Properties predicted by machine learning for possibly hypothetical materials (not first-principles results):

Task: estimate the ML-r2SCAN+rVV10 result for ordered ZnSe$_{0.5}$S$_{0.5}$ (space group R3m).
Answer: average lattice thermal conductivity κ$_L$ at 300 K without isotope scattering (Boltzmann transport equation, r2SCAN) 18.6 W/(m·K)